Estimated by a model fitted to DFT

We ran estimated r²SCAN+rVV10 on P42/mnm IrO2(100) on P63/mmc SrAgP(0001) (remark: this method failed a lab check: work of separation) and found that its ideal work of separation (W_sep) is 1.91 J/m^2.
When I4₁/a BaMoO₄(001) on a Fd3̄m ZnAl₂O₄(110) substrate is calculated with estimated r²SCAN+rVV10, the ideal work of separation (W_sep) is 0.92 J/m^2.
When C2/m TaSb2(20-1) on Cmce BaSiN2(010) is calculated with estimated r²SCAN+rVV10 (remark: this method failed a lab check: work of separation), the ideal work of separation (W_sep) is 0.69 J/m^2.
We ran estimated r²SCAN+rVV10 on P2₁3 CoSi(111) on a P6₃/mmc WS₂(0001) substrate (remark: this method failed a lab check: work of separation) and found that its ideal work of separation (W_sep) is 1.41 J/m^2.
When Pmmn Cu₃Sn(100) on a P3₂21 SiO₂(101̄0) substrate is calculated with estimated r²SCAN+rVV10 (remark: this method failed a lab check: work of separation), the ideal work of separation (W_sep) is 1.74 J/m^2.
When Pnnm FeSe₂(010) on a P4₂/mmc PtS(110) substrate is calculated with estimated r²SCAN+rVV10, the ideal work of separation (W_sep) is 1.3 J/m^2.
We ran estimated r²SCAN+rVV10 on Pm-3m ZrRu(110) on P4/nmm ThOTe(001) (remark: this method failed a lab check: work of separation) and found that its ideal work of separation (W_sep) is 1.39 J/m^2.
When Pm3̄m ScAl₃(110) on a R3̄c IrF₃(101̄4) substrate is calculated with estimated r²SCAN+rVV10 (remark: this method failed a lab check: work of separation), the ideal work of separation (W_sep) is 4.25 J/m^2.
We ran estimated r²SCAN+rVV10 on R3̄ CaSnF₆(112̄0) on an I4/mmm Ba₂PbO₄(001) substrate and found that its ideal work of separation (W_sep) is 0.82 J/m^2.
When I4/mmm Sr4As2O(001) on Pnma Sr3SiO(010) is calculated with estimated r²SCAN+rVV10, the ideal work of separation (W_sep) is 1.12 J/m^2.
We ran estimated r²SCAN+rVV10 on Pnma PtGe(011) on a Fm3̄m VN(100) substrate and found that its ideal work of separation (W_sep) is 1.4 J/m^2.
When I4̄ Ti₃Ge(110) on a P6₃/mmc Pt₂B(0001) substrate is calculated with estimated r²SCAN+rVV10, the ideal work of separation (W_sep) is 4.28 J/m^2.
When P63/mmc Os(0001) on P42/mnm SnO2(100) is calculated with estimated r²SCAN+rVV10 (remark: this method failed a lab check: work of separation), the ideal work of separation (W_sep) is 1.89 J/m^2.
When Pm3̄m NdHg(100) on a Fm3̄m NbN(100) substrate is calculated with estimated r²SCAN+rVV10, the ideal work of separation (W_sep) is 2.06 J/m^2.
When I4/m Ti5Te4(100) on P6/mmm YB2(10-10) is calculated with estimated r²SCAN+rVV10, the ideal work of separation (W_sep) is 1.68 J/m^2.
We ran estimated r²SCAN+rVV10 on TiN(001) deposited on Ti-terminated CaTiO₃(010) (remark: this method failed a lab check: a work of adhesion's change between two substrates) and found that its separation work is 2.15 J/m^2.
When Fm3̄m Au(110) on an I4/mcm CuAl₂(101) substrate is calculated with estimated r²SCAN+rVV10, the ideal work of separation (W_sep) is 2.78 J/m^2.
We ran estimated r²SCAN+rVV10 on Fm-3m TiC(100) on Fm-3m Pt(110) and found that its ideal work of separation (W_sep) is 3.24 J/m^2.
We ran estimated r²SCAN+rVV10 on Cmcm HfSi₂(001) on a Pnma Co₂Si(001) substrate and found that its ideal work of separation (W_sep) is 3.77 J/m^2.
When C2/m TiO(201) on F-43m InAs(110) is calculated with estimated r²SCAN+rVV10 (remark: this method failed a lab check: work of separation), the ideal work of separation (W_sep) is 1.61 J/m^2.
We ran estimated r²SCAN+rVV10 on C2/m Hf₂Te(100) on a P6₃/mmc Co(101̄0) substrate and found that its ideal work of separation (W_sep) is 2.78 J/m^2.
When Fd3̄m NdMg₂(110) on a Pca2₁ HfO₂(110) substrate is calculated with estimated r²SCAN+rVV10 (remark: this method failed a lab check: work of separation), the ideal work of separation (W_sep) is 1.98 J/m^2.
When P3̄1m Ta₂N(0001) on a Pnma Sr₂Si(100) substrate is calculated with estimated r²SCAN+rVV10 (remark: this method failed a lab check: work of separation), the ideal work of separation (W_sep) is 1.61 J/m^2.
We ran estimated r²SCAN+rVV10 on R3̄m Bi(0001) on a R3m ZrCl₂(0001) substrate (remark: this method failed a lab check: work of separation) and found that its ideal work of separation (W_sep) is 0.22 J/m^2.
When R-3m MoB2(10-11) on P63/mmc Ru2B3(10-12) is calculated with estimated r²SCAN+rVV10, the ideal work of separation (W_sep) is 5.46 J/m^2.
When Fm-3m LaSe(100) on Pm-3m TiRe(110) is calculated with estimated r²SCAN+rVV10, the ideal work of separation (W_sep) is 2.33 J/m^2.
We ran estimated r²SCAN+rVV10 on Sn(100) deposited on tetragonal zirconia-structured ZrO₂(101) (remark: this method failed a lab check: a work of adhesion's change between two substrates) and found that its separation work is 0.49 J/m^2.
We ran estimated r²SCAN+rVV10 on Fm-3m ThO2(111) on P21212 As2SO6(001) and found that its ideal work of separation (W_sep) is 0.54 J/m^2.
When P6̄m2 WC(101̄0) on a P6₃/mmc C(0001) substrate is calculated with estimated r²SCAN+rVV10, the ideal work of separation (W_sep) is 0.67 J/m^2.
When P3̄m1 SrZn₂P₂(0001) on an I4/mcm TlInTe₂(100) substrate is calculated with estimated r²SCAN+rVV10, the ideal work of separation (W_sep) is 0.44 J/m^2.
We ran estimated r²SCAN+rVV10 on P63/mmc K3Bi(0001) on Fm-3m CoO(100) and found that its ideal work of separation (W_sep) is 0.49 J/m^2.
We ran estimated r²SCAN+rVV10 on P6₃/mmc Re(0001) on a P3₁21 GeO₂(101̄1) substrate (remark: this method failed a lab check: work of separation) and found that its ideal work of separation (W_sep) is 2.76 J/m^2.